# Machine-learning estimates (not calculations)

formula	space group	case	functional	remark	result
Ra2V2O7	C2/c	-	ML-DD-r2SCANH with spin-orbit coupling	-	estimated Eg 6.67 eV
MgY2Te4	R-3m	(0001) surface	ML-r2SCAN+rVV10	-	ionisation energy 6.19 eV
MgH2GeO4	I-42m, no. 121	-	ML-r2SCAN, quasi-harmonic to first order	-	mean linear thermal expansion coefficient at 300 K from r2SCAN 7.3 ppm/°C
Hf8Ti9Nb3Fe4	Pnn2, no. 34	-	ML-r2SCAN	-	bulk modulus K 122 GPa
RbEuPSe4	Cc, no. 9	-	ML-r2SCAN+rVV10	-	isotopically pure average lattice thermal conductivity at 300 K (r2SCAN, BTE) 0.41 W/(m K)
Sb	R-3m	dilute In solute	ML-r2SCAN+rVV10	-	solution enthalpy referenced to the pure solute element 0.12 eV
RhSb/Cd2SeTe (001)	-	-	ML-r2SCAN with HSE06 band edges	this method failed a lab check	electron barrier height 0.20 eV
AuRh2Se4	Fd-3m, no. 227	-	ML-r2SCAN+D4	-	E_form -0.39 eV atom⁻¹
PbO	Pbcm, no. 57	bismuth atom occupying a lead lattice site, in the growth environment that most promotes this defect	ML-r2SCAN+rVV10 with HSE06 band edges	further charges may be stable	energy of defect formation with the Fermi level at the gap centre -0.29 eV
Ir2S3	Pbcn, no. 60	migration of the iridium vacancy, ion charge: 3, path: the easiest	ML-r2SCAN on a learned potential's paths	-	activation energy for migration 3.42 eV
Na6Ti2O7	P2_1/c, no. 14	(101) surface	ML-r2SCAN	-	ionisation energy 4.72 eV
Ag3BiS3	R3c, no. 161	-	ML-HSE06	-	ion-clamped dielectric constant 7.83
NaBa3GaAs2Te2	P2_1/c, no. 14	neutral tellurium vacancy, under tellurium-rich conditions	ML-r2SCAN+rVV10	-	formation energy E_f 4.33 eV
ordered W0.5Mo0.5S2	Cmm2, no. 35	hydrogen at an interstitial site	ML-r2SCAN+rVV10 with HSE06 band edges	further charges may be stable	charge-state transition level (0/1-) referenced to the VBM 1.23 eV
ZrPt2Bi5	Immm, no. 71	-	ML-r2SCAN	-	estimated Eg 0.00 eV
La4Al3Co10Pt4	C2, no. 5	-	ML-r2SCAN	-	resistivity ρ at 300 K 95 micro-ohm cm
Ba2Be(OH)6	P2_1/c, no. 14	(10-1) surface, from the bulk band edges	ML-r2SCAN	-	ionisation energy 5.27 eV
Pd4Ag3Sn	I4/mmm, no. 139	(001) surface	ML-r2SCAN	-	surface formation energy 1.28 J/m2
PrSc3Ti4Se4O10	Fmm2, no. 42	-	ML-r2SCANh	without LO-TO splitting	highest-frequency Γ mode without LO–TO splitting 779 cm-1
BaTi(BO3)2	P-31c, no. 163	(10-12) surface, from the bulk band edges	ML-r2SCAN	-	ionisation energy 6.66 eV
K2SeI6	P2_1/c, no. 14	hydrogen at an interstitial site	ML-DD-RSH-CAM	further charges may be stable	charge-state transition level (0/1-) referenced to the VBM 1.62 eV
amorphous B36C36N28 (density 3.137 g/cm³)	-	-	ML-r2SCAN+rVV10	a learned potential made the glass	formation energy -0.12 eV atom⁻¹
Sb(0001) on Ta2Si(112) (CuAl2 structure)	-	-	ML-r2SCAN+rVV10	this method failed a lab check	W_sep 1.77 J/m2
IrPTe	P2_13, no. 198	oxygen atom occupying a tellurium lattice site	ML-r2SCAN with HSE06 band edges	further charges may be stable	charge-state transition level (1+/0) referenced to the VBM 0.20 eV
Nb5Cr5Mo2Rh12	P2/m, no. 10	-	ML-r2SCAN	-	estimated Eg 0.00 eV
a-Hf0.8Y0.2O1.9 on top of GaN	-	-	ML-r2SCAN with hybrid band edges	a learned potential made the glass; this method failed a lab check	Ec(insulator) - Ec(semiconductor) 1.81 eV
C22H18N2O4	P-1	-	ML-r2SCAN	-	ion-clamped dielectric constant 3.14
La4BiNS2	Cmcm, no. 63	(010) surface	ML-r2SCAN+rVV10	-	WF 3.10 eV
LaNb on amorphous HfO2	-	-	ML-r2SCAN	a learned potential made the glass	unrelaxed W_sep 2.85 J/m2
amorphous B51H20Si29 (density 2.115 g/cm³)	-	-	ML-r2SCAN+rVV10	a learned potential made the glass	elastic modulus (E) 132 GPa
ordered Lu2Mg1.5Hg4.5Se9	Cm, no. 8	-	ML-r2SCAN+rVV10	without LO-TO splitting	highest-frequency Γ mode without LO–TO splitting 289 cm-1
LiZnSn	P1, no. 1	-	ML-r2SCAN	-	bulk modulus K 47.0 GPa